Approximate values from a learned model for real and hypothetical materials (not calculations).

Formula, Method, Remark, Electron barrier [eV]
a-Ti0.8Y0.2O1.9/Si, ML-r²SCAN with hybrid band edges, a learned potential made the glass; this method failed a lab check, 0.26